Surrogate-model predictions

With ML-predicted HSE06, we obtain for Lu on Al's site next to O on Al's site in α-Al2O3 a complex binding energy for total charge -2 of 1.21 eV. With ML-predicted HSE06, we obtain for Ba occupying one Hf site next to Si at a site normally held by O in monoclinic HfO2 [P21/c] an association energy for Ba_Hf(-2) + Si_O(+6) → Ba_Hf–Si_O(+4) of 4.37 eV.